At the ML-r²SCAN+rVV10 with HSE06 band edges level, a Cr(110) coating on thortveitite-type Sc2Si2O7(110) shows an electron Schottky barrier of 1.60 eV. According to ML-r²SCAN+rVV10 with HSE06 band edges, a V(110) coating on rhombohedral perovskite-type LaAlO3(10−10) has an electron Schottky barrier of 1.37 eV. At the ML-r²SCAN+rVV10 with HSE06 band edges level, a Rh(001) coating on Ga2O3(01−12) (corundum type) shows an electron Schottky barrier of 1.62 eV. According to ML-r²SCAN+rVV10 with HSE06 band edges, a Pd(111) coating on Si3N4(0001) (α-silicon nitride type) has an electron Schottky barrier of 4.38 eV. At the ML-r²SCAN+rVV10 with HSE06 band edges level, a Ca(111) coating on antifluorite-type Li2O(111) shows an electron Schottky barrier of 3.80 eV. According to ML-r²SCAN+rVV10 with HSE06 band edges, a CuZn(110) coating on lithiophosphate-type Li3PO4(010) has an electron Schottky barrier of 4.50 eV. At the ML-r²SCAN+rVV10 with HSE06 band edges level, a TiAl(101) coating on rutile-type SnO2(110) shows an electron Schottky barrier of -0.51 eV. At the ML-r²SCAN+rVV10 with HSE06 band edges level, a W(110) coating on B-type pentoxide-type Ta2O5(100) shows an electron Schottky barrier of 1.14 eV. According to ML-r²SCAN+rVV10 with HSE06 band edges, Fe(110) on Sr-ended SrHfO3(010) (orthorhombic perovskite structure) has an electron Schottky barrier of 1.94 eV. According to ML-r²SCAN+rVV10 with HSE06 band edges, a TiAl(101) coating on In2O3(0001) (corundum type) has an electron Schottky barrier of -0.74 eV. According to ML-r²SCAN+rVV10 with HSE06 band edges, a Tl(0001) coating on Ga2O3(010) (β-gallia type) has an electron Schottky barrier of 1.15 eV. At the ML-r²SCAN+rVV10 with HSE06 band edges level, a CoAl(110) coating on TiO2(110) (rutile type) shows an electron Schottky barrier of 0.36 eV. According to ML-r²SCAN+rVV10 with HSE06 band edges, a Ni(001) coating on lithiophosphate-type Li3PO4(110) has an electron Schottky barrier of 4.45 eV. According to ML-r²SCAN+rVV10 with HSE06 band edges, a Sb(0001) coating on lithium niobate-type LiTaO3(10−10) has an electron Schottky barrier of 1.78 eV. According to ML-r²SCAN+rVV10 with HSE06 band edges, Re(0001) on BaWO4(101) (scheelite structure) has an electron Schottky barrier of 2.06 eV. According to ML-r²SCAN+rVV10 with HSE06 band edges, a CuZn(110) coating on Al-terminated γ-LiAlO2-type LiAlO2(101) has an electron Schottky barrier of 3.12 eV. At the ML-r²SCAN+rVV10 with HSE06 band edges level, an Ir(001) coating on cubic perovskite-type KMgF3(110) shows an electron Schottky barrier of 4.10 eV. According to ML-r²SCAN+rVV10 with HSE06 band edges, a Sc(0001) coating on lithium niobate-type LiTaO3(11−20) has an electron Schottky barrier of 0.73 eV. According to ML-r²SCAN+rVV10 with HSE06 band edges, a Tl(0001) coating on fluorite-type CaF2(110) has an electron Schottky barrier of 3.91 eV. According to ML-r²SCAN+rVV10 with HSE06 band edges, a Sn(100) coating on orthorhombic perovskite-type LaScO3(010) has an electron Schottky barrier of 2.76 eV. According to ML-r²SCAN+rVV10 with HSE06 band edges, Cu(111) on Y2Si2O7(110) (thortveitite structure) has an electron Schottky barrier of 2.59 eV. According to ML-r²SCAN+rVV10 with HSE06 band edges, a Cr(110) coating on Sn-terminated orthorhombic perovskite-type SrSnO3(010) has an electron Schottky barrier of 0.17 eV. At the ML-r²SCAN+rVV10 with HSE06 band edges level, Pd(001) on AlN(10−10) (wurtzite structure) shows an electron Schottky barrier of 3.61 eV. According to ML-r²SCAN+rVV10 with HSE06 band edges, an Au(111) coating on andalusite-type Al2SiO5(001) has an electron Schottky barrier of 4.22 eV.